Output of a DFT surrogate for known or invented materials (not first-principles results).

We ran ML-r2SCAN on Zr4ZnCu10Si4AgPt2 (Pmm2) and found that its VLT (10 nm film) is 23.2 %. When CaZn8Cu2SnTe2 (P4/mbm) is calculated with ML-r2SCAN, the VLT (10 nm film) is 16.6 %. When LaRhPtSnGe (P4/nmm) is calculated with ML-r2SCAN, the VLT (10 nm film) is 32.5 %. We ran ML-r2SCAN on the Sr-Ni-Ag compound Sr4Ni2Ag5 (Cm) and found that its VLT (10 nm film) is 35.1 %.